Estimates, from a fitted model

# ML-estimated bulk modulus [GPa]; ML-estimated formation enthalpy [eV/at.]; ML-estimated Young modulus [GPa]
TiC0.735O0.245 | 244 -1.49 418
ZnSe₂O₇ | 40.0 -0.95 62
Ca₂NiTe₄S₁₀Cl₂ | 26.1 -0.64 34.4
Ta0.3Cr0.7O2 | 209 -2.51 268
SbNiTe₂ | 55 -0.24 74
Nd₀.₁₅La₂.₈₅CuNaMnO₈ | 128 -2.80 159
NiH2CrO5 | 56 -1.37 80
ZnAs₃Ru₃S₅ | 105 -0.53 141
Ti₀.₉₅Mo₀.₀₅B₁.₉₇ (P6/mmm) | 251 -1.08 577
Cu₂.₂₄₉Fe₆.₇₄₇Pd₁.₀₄Sn₂.₉₆₄ | 126 -0.07 137
EuAl₂Ti₂Si₄ | 106 -0.58 181
LuBiO3 | 87 -2.52 117
F (Im-3m) | 3.93 -0.18 8.9
Sn(Ta₃S₄)₂ | 113 -1.07 137
Ni₂₃N₆ | 195 0.04 192
Sr₀.₀₈Ba₀.₉₂O | 75 -2.87 94